A fitted model's guesses for known or invented materials (not simulated directly):

Crystal, Space group, Case, Theory, τ_median of heat-conducting phonons [ps]
NaSbO3 (sodium antimonate), "Pna2_1, orthorhombic", temp. 300 K, ML-DFT-r2SCAN, 8
SnH6C6S4N3, "P-1, triclinic", temp. 300 K, ML-DFT-r2SCAN, 5